We used a machine-learned model to estimate what the named method would give for every value below; these are not calculations or measurements. Some random noise has been added.

For the amorphous B0.9Hf0.1O1.55/Si(001) interface with one Al atom in an interstitial position (remark: an idealized interface; a learned potential made the glass), we find the ML-predicted r2SCAN interfacial segregation energy to be -1.3 eV.
Checked the ML-predicted r2SCAN relaxed work of adhesion for an overlayer of Pd(111) on ZnWO4(010) (wolframite structure) with 8.8e14 B atoms per square centimetre at the buried interface (remark: not checked against measurements) and got 0.8 J/m².
As for one H atom in place of a host C atom paired with the Sr-on-C substitution at nearest-neighbour distance in C (Fd-3m), the defect binding energy (pair and separate parts all uncharged, positive means bound) with ML-predicted HSE06 comes out at 7.3 eV.
For NiAl(110)/FeB-type TiB(101) with F at 3/4 monolayer coverage between film and substrate (remark: not checked against measurements), ML-predicted r2SCAN gives the work of separation (relaxed separated slabs minus the joined interface, per unit area, with the impurity on its preferred side) as 0.1 J/m2.
With the ML-predicted r2SCAN functional, the dopant segregation energy for a substitutional Al atom at the interface between Ir2Si and Si(110) (remark: an idealized interface) works out to about -1.2 eV.
What does ML-predicted r2SCAN give for the work of separation of Cu(001) bonded to Al-ended 211 MAX-type V2AlC(0001) with 0.62 ML of C in between (remark: not checked against measurements)? about 1.43 J/m2.
The ML-predicted HSE06 prediction for the incremental interstitial binding energy of Ge containing interstitial Li attached to a monovacancy with four Sn substituted in its first shell (remark: all defects neutral) is 0.9 eV.
Estimated pair stabilization energy (energy saved by combining two neutral defects into a neutral complex) for bixbyite Sc2O3 containing a single Bi atom replacing O and one Cu atom in an interstitial position as nearest neighbours (ML-predicted HSE06): 3.6 eV.
Applied to substitutional S on the Si site at the interface between Ta2AlC and Si(111) (remark: an idealized interface), ML-predicted r2SCAN gives the segregation energy per atom (most stable interface position minus a position inside the semiconductor) as -2.6 eV.
The predicted bulk-to-interface transfer energy (dopant energy at the best interface site minus that in the semiconductor) for an interstitial N atom where CaAl2 meets Si(111) (remark: an idealized interface), using ML-predicted r2SCAN, is -2.8 eV.
The ML-predicted r2SCAN prediction for the interfacial work of separation of the TiN(001)-on-MnP-type PtSi(111) interface carrying 1.3e15 C atoms per square centimetre (remark: not checked against measurements) is 0.6 J/m2.
[ML-predicted r2SCAN+rVV10] The relaxed work of separation (impurity left on the energetically preferred surface) for Tl(0001) bonded to Ti2N(110) (anti-rutile structure) with an amount of N equivalent to 1.20 ML in between (remark: this method has passed no lab check, and failed one on pairs that react) is 0.5 J/m2.
Result for the 1NN complex of an interstitial Pd atom with vanadium at an interstitial site in MgO, ML-predicted HSE06 level, pair binding energy (energy of the isolated neutral defects minus that of the neutral pair): about 2.87 eV.
In the ML-predicted r2SCAN description of V3Si (A15) on Ge(110) with interstitial C at the interface (remark: an idealized interface), the interfacial segregation energy (energy at the preferred interface site, taking the semiconductor interior as zero) is -2.91 eV.
ML-predicted r2SCAN energy of segregation (dopant at the optimal interface site minus dopant in the semiconductor) for vanadium at an interstitial site at the boundary between Si(110) and a film of Sr (remark: an idealized interface): about -1.95 eV.
System: a complex of one vacancy and four Bi on adjoining lattice sites in Si after capturing Au at an interstitial site; functional: ML-predicted HSE06; sequential binding energy (energy with which the preformed neutral cluster holds one further neutral interstitial): about 0.8 eV.
The predicted solute segregation energy (energy with the dopant at its preferred interface site less that with it in the semiconductor) for substitutional P on the Si site at the interface of Si3Ge(001) with an overlayer of amorphous Sc2O3 (remark: an idealized interface; a learned potential made the glass), using ML-predicted r2SCAN, is -0.3 eV.
